Estimated by a model fitted to DFT

Q: What does ML-predicted r2SCAN+rVV10 give for Ce(111) on top of N-terminated Ti3AlN(111) (remark: this method has passed no lab check, and failed one on pairs that react)?
A: The work of interfacial separation per unit area is 3 J/m².

Task: estimate the ML-predicted r2SCAN+rVV10 result for R-3c TeO3(12-32) on I4/mmm La2O2Te(103).
Answer: interface separation energy 1.6 J/m²

Task: estimate the ML-predicted r2SCAN+rVV10 result for cubic SrPd2(110) on a Th3P4-type Th3Sb4(110) substrate (remark: this method failed a lab check: work of separation).
Answer: interface separation energy 2.2 J/m²

Q: What does ML-predicted r2SCAN+rVV10 give for F-43m SiC(110) on P-31m CdAs2O6(10-10)?
A: The interface separation energy is 3 J/m².

Q: What does ML-predicted r2SCAN+rVV10 give for P63/mmc TaS2(0001) on P63/mmc InGaO3(10-10) (remark: this method failed a lab check: work of separation)?
A: The interface separation energy is 0.4 J/m².

Q: What does ML-predicted r2SCAN+rVV10 give for ε-Cu15Si4(100) on a trirutile MgTa2O6(100) substrate (remark: this method failed a lab check: work of separation)?
A: The interface separation energy is 0.8 J/m².

Q: What does ML-predicted r2SCAN+rVV10 give for P63/mmc Hf(10-10) on Immm Na2PtO2(011) (remark: this method failed a lab check: work of separation)?
A: The interface separation energy is 2.2 J/m².

Task: estimate the ML-predicted r2SCAN+rVV10 result for I4/mmm NbPd3(112) on Pnma ZrGe(010).
Answer: interface separation energy 3.3 J/m²

Task: estimate the ML-predicted r2SCAN+rVV10 result for bcc Mo(110) on a hexagonal NbB2(10-11) substrate.
Answer: interface separation energy 4.5 J/m²

Q: What does ML-predicted r2SCAN+rVV10 give for WC-type ZrTe(11-20) on a cubic Ir(100) substrate?
A: The interface separation energy is 3.7 J/m².

Task: estimate the ML-predicted r2SCAN+rVV10 result for Be(0001) on top of Ta2Si(101) (remark: this method has passed no lab check, and failed one on pairs that react).
Answer: work of interfacial separation per unit area 3.6 J/m²

Q: What does ML-predicted r2SCAN+rVV10 give for tetragonal Ta3B2(110) on a rhombohedral SrNiF6(11-20) substrate (remark: this method failed a lab check: work of separation)?
A: The interface separation energy is 5.1 J/m².

Q: What does ML-predicted r2SCAN+rVV10 give for TiAl(101) on InTaO4(010) (wolframite structure) (remark: this method failed a lab check: a work of adhesion's change between two substrates)?
A: The work of interfacial separation per unit area is 2.7 J/m².

Task: estimate the ML-predicted r2SCAN+rVV10 result for trigonal Ta2C(01-11) on a perovskite GdScO3(001) substrate (remark: this method failed a lab check: work of separation).
Answer: interface separation energy 2.2 J/m²

Q: What does ML-predicted r2SCAN+rVV10 give for hexagonal Hf(0001) on a hcp Lu(0001) substrate?
A: The interface separation energy is 3.3 J/m².

Task: estimate the ML-predicted r2SCAN+rVV10 result for Fd-3m ZrW2(110) on P63/mmc K3Sb(0001) (remark: this method failed a lab check: work of separation).
Answer: interface separation energy 1.2 J/m²

Q: What does ML-predicted r2SCAN+rVV10 give for Re(0001) on top of HfSiO4(100) (remark: this method failed a lab check: a work of adhesion's change between two substrates)?
A: The work of interfacial separation per unit area is 1 J/m².

Q: What does ML-predicted r2SCAN+rVV10 give for tetragonal TmOI(001) on an orthorhombic BaSiN2(010) substrate?
A: The interface separation energy is 0.4 J/m².

Q: What does ML-predicted r2SCAN+rVV10 give for orthorhombic BaPd(010) on a cubic Cu3NbS4(110) substrate (remark: this method failed a lab check: work of separation)?
A: The interface separation energy is 1.3 J/m².

Task: estimate the ML-predicted r2SCAN+rVV10 result for tetragonal TaMoN(001) on an orthorhombic GeAsSe(001) substrate (remark: this method failed a lab check: work of separation).
Answer: interface separation energy 0.8 J/m²

Q: What does ML-predicted r2SCAN+rVV10 give for cubic GaN(100) on a trigonal Ho2O2Se(0001) substrate?
A: The interface separation energy is 1.9 J/m².

Task: estimate the ML-predicted r2SCAN+rVV10 result for Cmcm Hf3AlN(001) on C2/m AlNbO4(001) (remark: this method failed a lab check: work of separation).
Answer: interface separation energy 1.7 J/m²

Task: estimate the ML-predicted r2SCAN+rVV10 result for rhombohedral YI3(0001) on an orthorhombic Bi2O2S(110) substrate.
Answer: interface separation energy 0.2 J/m²

Q: What does ML-predicted r2SCAN+rVV10 give for orthorhombic InS(101) on an α-BaCu2S2(100) substrate?
A: The interface separation energy is 1 J/m².